formula  space group  case  functional  remark  result
a-Al2O3 with a crystalline lanthanum nitride metal gate, interfacial oxygen 7 nm⁻²  -  -  ML-r2SCAN  a learned potential made the glass; this method failed a lab check  effective work function 4.18 eV
zinc telluride (001) with a Ti2Ga overlayer  -  -  ML-r2SCAN with HSE06 band edges  this method failed a lab check  electron barrier 1.31 eV
Sr5Ga6O14  P21/c  Ga on Sr's site  ML-r2SCAN with HSE06 band edges  further charges may be stable  transition level above valence band (0/-1) 3.16 eV
Fm-3m Au(111) on F-43m GaSb(110)  -  -  ML-r2SCAN+rVV10 with HSE06 band edges  this method failed a lab check  electron barrier 0.48 eV
Cd(0001) on Mo2B(101) (CuAl2 structure)  -  -  ML-r2SCAN+rVV10  this method failed a lab check  work of separation 2.52 J/m²
trigonal CaAlGeF  P3m1  (0001) slab  ML-r2SCAN  -  surface energy 0.61 J/m²
C5BeSi2  I4/mcm  (001) surface  ML-r2SCAN  -  work function 4.32 eV
indium nitride (0001)A/Pm (0001)  -  -  ML-r2SCAN+rVV10  this method failed a lab check  work of separation 3.52 J/m²
monoclinic Sr2Bi2ZnTi3O12  Cm  Cr_{Ti} center  ML-HSE06  further charges may be stable  transition level above valence band (0/-1) 1.51 eV
monoclinic C7H11ClSe7  P2_1  -  ML-r2SCAN+rVV10  -  mean electron effective mass 2.66 electron masses
amorphous Hf37Co26Mg23Sr14 oxynitride with 6% N  -  -  ML-r2SCAN with HSE06's shift  a learned potential made the glass; this method failed a lab check  predicted Tauc gap 4.16 eV
tetragonal Ca2SiN2  P4_2/mbc  -  ML-r2SCAN  -  shear modulus 57 GPa
V5Co6Si10Pd4  I4mm  -  ML-r2SCAN  -  resistivity at 300 K 80 μΩ cm
hexagonal LiCa2Zn2P3  P6_3/mmc  -  ML-r2SCAN  -  electronic permittivity by r2SCAN 8.6
Ge8HRbN4O2  P-1  -  ML-r2SCAN and r2SCAN+rVV10  -  electronic permittivity 6.60
xenon tetrafluoride (10-2) deposited on rhombohedral gallium oxide (10-11)  -  -  ML-r2SCAN+rVV10 with HSE06 band edges  -  valence offset (film less substrate) -0.23 eV
InP0.8125Sb0.1875/In0.5Ga0.5As0.875Sb0.125 on GaAs0.8125Sb0.1875(001)  -  -  ML-HSE06 with spin–orbit coupling  this method failed a lab check  hole barrier from the first layer into the second -0.12 eV
cadmium sulfide (10-10) with a tungsten diphosphide overlayer  -  -  ML-r2SCAN  -  interface energy 1.54 J/m²
MgS0.8125Te0.1875/In0.0625Al0.75Ga0.1875As0.8125P0.1875 on GaAs(110)  -  -  ML-HSE06 with spin–orbit coupling  this method failed a lab check  hole barrier from the first layer into the second -1.14 eV
tetragonal La2Rh2Bi  P4/mbm  (211) slab  ML-LDA  -  surface energy 0.99 J/m²
a-In–P (94 at.% In and 6 at.% P)  -  -  ML-r2SCAN  a learned potential made the glass  static dielectric constant 23.7
cubic HgTcO3  Fd-3m  neutral Vac_{O} center, O-rich conditions  ML-r2SCAN  -  formation energy 2.96 eV
monoclinic Ti8C4N3  C2/m  -  ML-r2SCAN  -  resistivity at 300 K 23.9 μΩ cm
monoclinic Na2LaAcO2N2H2  C2/m  -  ML-HSE06  -  predicted band gap 3.14 eV